According to ML-r²SCAN+rVV10, Zn2SiS4 in I-4 has an estimated band-gap energy of 3.2 eV.
At the ML-r²SCAN+rVV10 level, Ge2Bi5 in P2/m shows an estimated band-gap energy of 0.0 eV.
At the ML-DFT-r2SCAN level, Nb3Te on AlP(001) shows an areal energy density of the interface of 0.7 J/m².
According to ML-r²SCAN+rVV10, Y16Se20S3O in P-1 has an effective mass of holes of 1.3 m₀.
According to ML-DFT-r2SCAN, a NiFeSi2(201) slab in P2_1 has a work function of 4.9 eV.
According to ML-r²SCAN+rVV10 with HSE06 band edges, Nb(110) on Nb2O5(100) (B-type pentoxide structure) has an n-type barrier height of 0.4 eV.
According to an ML model of a dielectric-dependent hybrid+SOC, a LaYO3/PbHfO3 heterostructure grown on PrScO3(001) (remark: this method failed a lab check) has a barrier height for electrons going from LaYO3 to PbHfO3 of -2.9 eV.
According to ML-r²SCAN with HSE06's shift, amorphous gallium-arsenic-selenium-sulfur (18 at.% Ga, 48 at.% As, 9 at.% Se and 25 at.% S) (remark: a learned potential made the glass; this method failed a lab check) has an estimated optical band gap Eg from the Tauc plot of 1.3 eV.
According to ML-DFT-r2SCAN, amorphous Hf84Mg16 (remark: a learned potential made the glass) has a density of 12.0 g/cm3.
At the ML-DFT-r2SCAN level, C3H12GaP in P2_1/m shows a Tr(κL)/3 of the isotopically pure material at room temperature (BTE, r2SCAN functional) of 1.2 W/mK.
According to ML-r²SCAN with hybrid band edges, an a-Nb0.9Ti0.1O2.45/InAs stack (remark: a learned potential made the glass; this method failed a lab check) has a conduction-edge offset (Nb0.9Ti0.1O2.45 relative to InAs) of 2.0 eV.
According to ML-DFT-r2SCAN, amorphous In45Zn36La19 oxide (remark: a learned potential made the glass) has a static dielectric constant ε0 of 17.
At the ML-DFT-r2SCAN level, the InGaP2(110)–HfZn2 interface shows an areal energy density of the interface of 0.2 J/m².
At the ML-r²SCAN+rVV10 level, MgCO3(10−14) covered by Pt(001) (remark: this method failed a lab check) shows a W_sep of 0.6 J/m².
At the ML-HSE06+SOC level, an Al0.375Ga0.625As0.4375Sb0.5625/Mg0.5Hg0.5S heterostructure grown on InAs(001) (remark: this method failed a lab check) shows a barrier height for holes going from Al0.375Ga0.625As0.4375Sb0.5625 to Hg0.5Mg0.5S of 1.4 eV.
According to ML-r²SCAN and HSE06, Fr4Cs2Cu6Sn3S12 in P-1 has a static relative permittivity of 8.
According to ML-r²SCAN+rVV10 with HSE06 band edges, a nitrogen atom occupying a phosphorus lattice site in MgSnAsP in I2_12_12_1 (remark: further charges may be stable) has a trap level Et − Ev (+/0) of 0.0 eV.
According to ML-r²SCAN+rVV10 with HSE06 band edges, tetragonal Mo3B2(110) on cubic SiGe(110) (remark: this method failed a lab check) has an n-type barrier height of 0.7 eV.
According to ML-r²SCAN+rVV10, ordered Cs0.75Na1.25SHI in R3m has an enthalpy of formation of -1.1 eV per atom.
According to ML-r²SCAN+rVV10, FeS (2L) (remark: this method failed a lab check) has a work of separation W_sep of 0.33 J/m².
According to ML-DFT-HSE06, Li2YMnSe4 in P2/m has an estimated band-gap energy of 0.0 eV.
At the ML-DFT-r2SCAN level, ZrTi2Si7B8 in I4/mmm shows an elastic shear modulus of 158 GPa.
According to ML-r²SCAN+rVV10, amorphous Al-Si-P-O (cation ratio Al:Si:P = 74:23:3) (remark: a learned potential made the glass) has a tensile modulus of 126 GPa.
According to ML-HSE06+SOC, an In0.25Al0.75As0.9375P0.0625/Al0.625Ga0.375As0.8125Sb0.1875 heterostructure grown on Zn0.3125Cd0.6875Se(110) (remark: this method failed a lab check) has a barrier height for holes going from In0.25Al0.75As0.9375P0.0625 to Al0.625Ga0.375As0.8125Sb0.1875 of -0.3 eV.
At the ML-r²SCAN+rVV10 level, amorphous germanium-silicon-tellurium (27 at.% Ge, 46 at.% Si and 27 at.% Te) (remark: a learned potential made the glass) shows a tensile modulus of 57 GPa.
According to ML-r²SCAN+rVV10, the (100) surface of RbCuSe2 in P4/nmm has a surface energy of 0.3 J/m².
At the ML-DFT-r2SCAN level, an isolated Mg solute atom in Rh in Fm-3m shows an impurity solution energy relative to its pure element of -0.8 eV.
According to ML-DFT-r2SCAN, TaV2Mo2Si10 in I4/mmm has an ωp of 3.0 eV.
At the ML-DFT-r2SCAN level, a neutral Sn vacancy in MgAlSn in I4/mmm (Sn-rich) shows a formation energy of 0.9 eV.
According to ML-r²SCAN+rVV10, Sr4Ca3ZnBiAs5 in P4_2/m has an enthalpy of formation of -1.2 eV per atom.
According to ML-DFT-HSE06, Y3O2F5 in Pnma has a high-frequency dielectric constant of 2.8.
According to ML-DFT-r2SCAN, amorphous Al-doped ZrO2 (4 cation % Al) (remark: a learned potential made the glass) has a static dielectric constant ε0 of 24.